According to ML-r2SCAN+rVV10 with HSE06 band edges, the tetragonal BaTe2(112)/triclinic Ca2V2O7(101) heterojunction has a valence band discontinuity ΔE_v (positive if higher in the film) of 3.80 eV.

At the ML-r2SCAN+rVV10 with HSE06 band edges level, the β-Lu2Si2O7(010)/cubic YN(100) heterojunction shows a valence band discontinuity ΔE_v (positive if higher in the film) of -3.11 eV.

According to ML-r2SCAN+rVV10 with HSE06 band edges, Pnma SrGd2O4(100) on R-3m GeSb2Te4(0001) (remark: 4f levels left out) has a valence band discontinuity ΔE_v (positive if higher in the film) of -1.04 eV.

According to ML-r2SCAN+rVV10 with HSE06 band edges, the orthorhombic InVO4(010)/defect chalcopyrite ZnIn2Se4(100) heterojunction has a valence band discontinuity ΔE_v (positive if higher in the film) of -2.59 eV.

According to ML-r2SCAN+rVV10 with HSE06 band edges, the chalcopyrite CuAlTe2(110)/trigonal BaZnO2(01-12) heterojunction has a valence band discontinuity ΔE_v (positive if higher in the film) of 2.11 eV.

According to ML-r2SCAN+rVV10 with HSE06 band edges, F-43m GaAs(110) on Amm2 BaMgO3(100) has a valence band discontinuity ΔE_v (positive if higher in the film) of 1.62 eV.

According to ML-r2SCAN+rVV10 with HSE06 band edges, the orthorhombic LaYO3(110)/columbite CaNb2O6(100) heterojunction, coincidence cell 2 has a valence band discontinuity ΔE_v (positive if higher in the film) of 0.85 eV.

At the ML-r2SCAN+rVV10 with HSE06 band edges level, the antifluorite Mg2Si(110)/cubic Na2S(110) heterojunction shows a valence band discontinuity ΔE_v (positive if higher in the film) of 3.12 eV.

According to ML-r2SCAN+rVV10 with HSE06 band edges, the rhombohedral Sb2Te3(0001)/monoclinic As2Se3(010) heterojunction has a valence band discontinuity ΔE_v (positive if higher in the film) of 0.85 eV.

According to ML-r2SCAN+rVV10 with HSE06 band edges, the tetragonal GeO2(110)/hexagonal BeO(10-10) heterojunction has a valence band discontinuity ΔE_v (positive if higher in the film) of -0.56 eV.

According to ML-r2SCAN+rVV10 with HSE06 band edges, the rhombohedral RhF3(10-14)/zinc-blende AlSb(100) heterojunction, coincidence cell 2 has a valence band discontinuity ΔE_v (positive if higher in the film) of -1.54 eV.

At the ML-r2SCAN+rVV10 with HSE06 band edges level, the monazite NdPO4(010)/tetragonal PbTiO3(210) heterojunction (remark: 4f levels left out) shows a valence band discontinuity ΔE_v (positive if higher in the film) of -1.99 eV.